Learned estimates of DFT results (not calculations).

## Mg4Ti3O10 [Fmm2], Mg vacancy, in the growth that favours it most
ML-r2SCAN with HSE06 band edges results
remark: further charges may be stable
defect formation energy E^f for a mid-gap Fermi level: 1.6 eV

## Al5 As3 S3 [Pmm2], praseodymium-on-aluminum substitution, in the growth regime where the defect forms most readily
ML-r2SCAN with HSE06 band edges results
remark: further charges may be stable
defect formation energy E^f for a mid-gap Fermi level: 1.7 eV

## PdSe [P42/mbc], point defect H_i, in the growth that favours it most
ML-r2SCAN with HSE06 band edges results
remark: further charges may be stable
defect formation energy E^f for a mid-gap Fermi level: 0.5 eV

## cuprite Cu2O, point defect Cl_O, in the growth that favours it most
ML-r2SCAN with HSE06 band edges results
remark: further charges may be stable
defect formation energy E^f for a mid-gap Fermi level: 1.8 eV

## Be2Ge2As3P [Pna21], point defect V_Be, in the growth that favours it most
ML-r2SCAN with HSE06 band edges results
remark: further charges may be stable
defect formation energy E^f for a mid-gap Fermi level: 1.7 eV

## Rb4Th2P6Se18 [P-1], point defect H_i, in the growth that favours it most
ML-r2SCAN+rVV10 with HSE06 band edges results
remark: further charges may be stable
defect formation energy E^f for a mid-gap Fermi level: 1.4 eV

## CaSr2TeO6 [P31m], point defect Sr_Ca, in the growth that favours it most
ML-r2SCAN with HSE06 band edges results
remark: further charges may be stable
defect formation energy E^f for a mid-gap Fermi level: 0.3 eV

## LiMgBi [F-43m], Al on Mg's site, in the growth that favours it most
ML-r2SCAN with HSE06 band edges results
remark: further charges may be stable
defect formation energy E^f for a mid-gap Fermi level: 0.5 eV